Predictions of a model fitted to DFT for possibly hypothetical materials (not calculations).

Calculations on V2Ti2TlKO10 [Pna2_1, no. 33] (temp. 300 K) with ML-r2SCAN+U yield a κ_lat without phonon-isotope scattering of 1.0 W m-1 K-1. Calculations on a-Ge24Si8Se68 with ML-r2SCAN with HSE06's shift (remark: a learned potential made the glass; this method failed a lab check) yield an estimated Tauc gap energy ET of 1.7 eV.